Learned estimates of DFT results for known or invented materials:

Sr3GeN2 (space group P4/mbm), neutral N vacancy, N-rich
functional: ML-r²SCAN
formation energy E_f: 1.06 eV

Hf4SnAs3 (space group R-3m), neutral As vacancy, As-rich chemical potentials
functional: ML-r²SCAN
formation energy E_f: 3.46 eV

Sn2Eu4N (space group I41/amd), neutral N vacancy, N-rich chemical potentials
functional: ML-r²SCAN
formation energy E_f: 2.43 eV

ZnCu2O3 (space group Pmmn), neutral O vacancy, O-rich chemical potentials
functional: ML-r²SCAN
formation energy E_f: 2.63 eV

BiAg2Rb4P (space group Amm2), neutral Rb vacancy, Rb-rich chemical potentials
functional: ML-r²SCAN
formation energy E_f: 1.66 eV

ZnAg2SiTe4 (space group I-4), neutral Ag vacancy, Ag-rich chemical potentials
functional: ML-r²SCAN+rVV10
formation energy E_f: 0.31 eV

xenotime-type GdAsO4, neutral Gd vacancy, Gd-rich chemical potentials
functional: ML-r²SCAN
formation energy E_f: 16.38 eV

SiO2 (space group I41/amd), neutral Si vacancy, Si-rich
functional: ML-r²SCAN
formation energy E_f: 15.09 eV

Ru6Mo2In6Gd6O33 (space group C2), neutral Gd vacancy, Gd-rich chemical potentials
functional: ML-r²SCAN
formation energy E_f: 8.45 eV

Bi2Cd7Mn2S12 (space group P2/m), neutral S vacancy, S-rich chemical potentials
functional: ML-HSE06
formation energy E_f: 2.16 eV

Sc4Mn2N (space group Fd-3m), neutral N vacancy, N-rich
functional: ML-r²SCAN
formation energy E_f: 4.36 eV

Mo4AlN5 (space group P63/mmc), neutral N vacancy, N-rich chemical potentials
functional: ML-r²SCAN
formation energy E_f: 0.96 eV

NiCo2Te4 (space group C2/m), neutral Co vacancy, Co-rich
functional: ML-r²SCAN
formation energy E_f: 0.29 eV

MnO (space group Cmcm), neutral O vacancy, O-rich chemical potentials
functional: ML-r²SCAN
formation energy E_f: 4.79 eV

Ca6Sb2S9 (space group P-31m), neutral S vacancy, S-rich chemical potentials
functional: ML-r²SCAN+rVV10
formation energy E_f: 2.94 eV

Ta2ZnN3 (space group P63/mmc), neutral N vacancy, N-rich chemical potentials
functional: ML-r²SCAN
formation energy E_f: 2.21 eV